# Surrogate-model predictions for real and hypothetical materials

Calculations on Al<sub>7</sub>HfO<sub>12</sub> (R-3) with ML-r2SCAN meta-GGA yield a ρ(300 K) of 40.0 μΩ cm.

Calculations on MnAu<sub>5</sub>Zn (P4/mmm) with ML-r2SCAN meta-GGA yield a formation energy from the elements of -0.16 eV atom⁻¹.